crystal  space group  system  method  remark  result
Pd3IrHf2  P4mm, no. 99  -  ML-DFT-r2SCAN  -  shear modulus 67 GPa
ThH2S  P-1, no. 2  -  ML-DFT-r2SCAN  -  CBM effective mass 1.0 m0
amorphous LuCaOx (Lu:Ca = 89:11)  -  -  ML-r2SCAN+rVV10  a learned potential made the glass  tensile modulus 113 GPa
lanthanum pyrosilicate  P21/c, no. 14  -  ML-DFT-PBEsol  -  low-frequency dielectric constant 14
Ni3K2F8  C2/m, no. 12  at T = 300 K  ML-r2SCAN+U  -  isotopically pure lattice thermal conductivity 4 W/(m K)
SnSc3Pd2  Cmcm, no. 63  -  ML-DFT-r2SCAN  -  predicted energy band gap 0.0 eV
amorphous In25Se75  -  -  ML-r2SCAN+rVV10  a learned potential made the glass  tensile modulus 24 GPa
Au5Nb4  I4/mmm, no. 139  (110) slab  ML-DFT-r2SCAN  -  work function Φ 4.7 eV
VTl4Cs4HO11  P1, no. 1  -  ML-DFT-r2SCAN  -  CBM effective mass 0.6 m0
GeNbTe  P4/nmm, no. 129  (102) slab  ML-r2SCAN+rVV10  -  surface energy σ 0.8 J m⁻²
GeSb2Se4  R3m  -  ML-r2SCAN+rVV10  -  predicted energy band gap 0.1 eV
ZrS2 monolayer/ZrC(100) interface  -  -  ML-r2SCAN+rVV10  -  unrelaxed work of separation W_sep 0.9 J m⁻²